Properties predicted by machine learning for possibly hypothetical materials (not calculations):

ML-r2SCAN run on LiIrCdH6 (F-43m) finished: formation enthalpy = -0.28 eV atom⁻¹
ML-r2SCAN run on Sc3BiN (Pm-3m) finished: formation enthalpy = -1.16 eV atom⁻¹
ML-r2SCAN run on Ba7Bi8O24 (Pm-3m) finished: formation enthalpy = -1.86 eV atom⁻¹
ML-r2SCAN+rVV10 run on InSnBi2 (P-4m2) finished: formation enthalpy = 0.09 eV atom⁻¹
ML-r2SCAN run on Ca3Zn10Ni2Pd9 (Imm2) finished: formation enthalpy = -0.51 eV atom⁻¹
ML-r2SCAN+U run on Rb3Tl3CdF8 (R-3m) finished: formation enthalpy = -2.41 eV atom⁻¹
ML-r2SCANh run on Ag3PdGaO4 (P-1) finished: formation enthalpy = -0.78 eV atom⁻¹
ML-r2SCAN+rVV10 run on HfTe4F6 (P-1) finished: formation enthalpy = -2.37 eV atom⁻¹
ML-r2SCAN run on Ac2AsPS8 (P-1) finished: formation enthalpy = -1.21 eV atom⁻¹
ML-r2SCAN+rVV10 run on Pb3Sn (P4/mmm) finished: formation enthalpy = 0.08 eV atom⁻¹
ML-r2SCAN run on Gd2Ti2Cu2C3 (P-3m1) finished: formation enthalpy = -0.45 eV atom⁻¹
ML-r2SCAN run on InZr4S8 (R-3m) finished: formation enthalpy = -1.64 eV atom⁻¹
ML-r2SCAN run on LaOsZnO (P4/nmm) finished: formation enthalpy = -1.43 eV atom⁻¹
ML-PBEsol run on Ca8In6RuRh3 (P2/m) finished: formation enthalpy = -0.42 eV atom⁻¹
ML-r2SCAN run on Ti6SnBi2 (P-62m) finished: formation enthalpy = -0.23 eV atom⁻¹
ML-r2SCAN run on CuAsS (Pnma) finished: formation enthalpy = -0.23 eV atom⁻¹
ML-r2SCAN+U run on Sr8(PS4)4BrF3 (P1) finished: formation enthalpy = -1.90 eV atom⁻¹
ML-r2SCAN run on Gd6USe4S8 (P-1) finished: formation enthalpy = -2.09 eV atom⁻¹
ML-r2SCAN run on Hf4Tc2In5 (Pbam) finished: formation enthalpy = -0.34 eV atom⁻¹
ML-r2SCAN+rVV10 run on GaCrO3 (Pnma) finished: formation enthalpy = -2.24 eV atom⁻¹
ML-r2SCAN run on VSiRh2 (P4/mmm) finished: formation enthalpy = -0.69 eV atom⁻¹
ML-r2SCAN run on NaCuUSe3 (Cmcm) finished: formation enthalpy = -1.26 eV atom⁻¹
ML-r2SCAN run on SmRhS3 (Pnma) finished: formation enthalpy = -1.51 eV atom⁻¹
ML-r2SCAN run on Mg2Zn8Cu2Os7 (R32) finished: formation enthalpy = 0.06 eV atom⁻¹